# A fitted model's guesses for real and hypothetical materials (not simulated directly)

formula  method  specific mass [g/cm^3]
a-SiO₂-Al₂O₃-Sc₂O₃ (molar ratio 85.7:9.1:5.1)  an ML model of a learned potential  2.3
a-Te₃₄Ge₂₇As₂₁Sb₁₀Se₈  an ML model of a learned potential  5.2
a-La₀.₆₁Si₀.₂₈Al₀.₁₁O₁.₁₉N₀.₃  an ML model of a learned potential  5.2
a-Si₅₄As₄₆  an ML model of a learned potential  3.8
a-Se₅₂Ga₂₃Te₂₀Si₅  an ML model of a learned potential  4.6
a-Ta₀.₃₈Si₀.₃₇Y₀.₂₅O₁.₇₁N₀.₂₃  an ML model of a learned potential  5.3
a-Ga₅₉Te₄₁  an ML model of a learned potential  5.1
a-Si₀.₄₂Sr₀.₃₂Sc₀.₁₆Ta₀.₁O₁.₃₃N₀.₂₂  an ML model of a learned potential  4.0
a-La₂O₃-SiO₂-Y₂O₃ (molar ratio 36.4:60.1:3.5)  an ML model of a learned potential  4.8
a-S₈₂Se₁₃Ge₅  an ML model of a learned potential  2.3
a-Si₀.₆₂Al₀.₂Y₀.₁₈O₁.₂₅N₀.₃₇  an ML model of a learned potential  3.1
amorphous Ta85Al10Y5 oxide  an ML model of a learned potential  6.1
a-Te₉₃Sb₄S₃  an ML model of a learned potential  5.9
a-Se₈₅As₁₅  an ML model of a learned potential  4.1
a-Y₀.₄₅Te₀.₄₄Al₀.₁₁O₁.₃₈N₀.₂₃  an ML model of a learned potential  4.9
amorphous Ge28Sb25S47  an ML model of a learned potential  4.0
a-MgO-La₂O₃-SiO₂-Ta₂O₅ (molar ratio 63:18.5:13.6:4.9)  an ML model of a learned potential  4.9
amorphous Sb36Ge7Se36S21  an ML model of a learned potential  4.6
a-SiO₂-TiO₂-La₂O₃-Al₂O₃ (molar ratio 40.7:35.8:13:10.5)  an ML model of a learned potential  3.9
a-SiO₂-La₂O₃-Al₂O₃ (molar ratio 78.8:17:4.2)  an ML model of a learned potential  3.5
a-Si₃₆As₃₁Ge₁₃Sb₁₂Se₈  an ML model of a learned potential  4.4
amorphous Se66Y34 oxide  an ML model of a learned potential  4.0
a-Si₀.₅₈Sr₀.₃₂Ti₀.₁O₁.₂N₀.₃₂  an ML model of a learned potential  3.3
a-Se₅₇Ge₂₄Sb₁₄As₅  an ML model of a learned potential  4.6